Formula	Symmetry	Functional	Formation energy with SOC [eV/atom]
orthorhombic Sr<sub>3</sub>Ni<sub>9</sub>Cu<sub>2</sub>	Immm, No. 71	ML-r2SCAN	0.03